Estimates from a network trained on simulations.

Task: estimate the ML-r2SCAN with hybrid band edges result for La0.8Zn0.2O1.4 on top of 4H-SiC (remark: a learned potential made the glass; this method failed a lab check).
Answer: CBO (insulator relative to the semiconductor) -0.1 eV